Estimated by a model fitted to DFT

According to estimated DFT-r2SCAN, migration of the Au interstitial in monoclinic HfO2 (+1 charge state) has a migration barrier of 2.38 eV. At the surrogate DFT-HSE06 level, the Mg_Al-Ag_Al associate in sapphire (Al2O3) shows a pairing energy (Fermi energy at mid-gap, energy cost of separating the pair) of -0.84 eV.